# Values estimated by a neural network for materials that may not exist

With ML-r²SCAN, we obtain for Y4MgSi3O13 (space group #173) (at 300 K) an isotopically pure lattice thermal conductivity of 1.67 W/(m K).
With ML-r²SCAN, we obtain for MgCd2BaSi2O8 (space group #147) (at 300 K) an isotopically pure lattice thermal conductivity of 2.62 W/(m K).